Surrogate-model predictions (not first-principles results):

## Ti79Fe14B7 amorphous alloy (at.%)
ML-r²SCAN results
remark: a learned potential made the glass
density: 4.95 g/cm³